Estimated by a model fitted to DFT

crystal, method, remark, W_sep [J m-2]
F-43m ZnSe(110) on R-3m KNdTe2(10-14), estimated r2SCAN+rVV10, -, 0.33
FeAl3Si2(001) (Pbcn)/SrNb4O6(001) (P4/mmm) stack, estimated r2SCAN+rVV10, -, 2.05
CaAg(111) (Cmcm)/NiAs(10-10) (P6_3/mmc) stack, estimated r2SCAN+rVV10, -, 1.92
film of Y(0001) on WO2(111), estimated r2SCAN+rVV10, "this method has passed no lab check, and failed one on pairs that react", 2.78
SrSn(010) (Cmcm)/Ca2V2O7(001) (P-1) stack, estimated r2SCAN+rVV10, this method failed a lab check: work of separation, 1.19
Ti(0001) (P6_3/mmc)/Li(110) (Im-3m) stack, estimated r2SCAN+rVV10, -, 1.99
NbAs(103) (I4_1md)/Sr3BiN(100) (Pm-3m) stack, estimated r2SCAN+rVV10, this method failed a lab check: work of separation, 1.3
Rh(110) (Fm-3m)/TeO2(110) (P4_12_12) stack, estimated r2SCAN+rVV10, this method failed a lab check: work of separation, 1.99
HfRu(110) (Pm-3m)/V3Si(110) (Pm-3n) stack, estimated r2SCAN+rVV10, -, 4.65
P63/mmc LiNbO2(0001) on I-42d AgGaS2(103), estimated r2SCAN+rVV10, -, 0.83
Cmcm TiSi2(021) on Ibam Ba2ZnSb2(110), estimated r2SCAN+rVV10, this method failed a lab check: work of separation, 0.9
Imm2 Cu2GeTe3(010) on Fdd2 Ag2O3(010), estimated r2SCAN+rVV10, this method failed a lab check: work of separation, 3.12
WN(10-12) (P-6m2)/CuI(110) (F-43m) stack, estimated r2SCAN+rVV10, this method failed a lab check: work of separation, 1.93
HfB2(10-11) (P6/mmm)/NiAl(110) (Pm-3m) stack, estimated r2SCAN+rVV10, -, 3.17
Pm-3m TmAu(111) on Pm-3m BaSnO3(110), estimated r2SCAN+rVV10, this method failed a lab check: work of separation, 2.83
ZnGa2Se4(001) (I-4)/KF(100) (Fm-3m) stack, estimated r2SCAN+rVV10, -, 0.63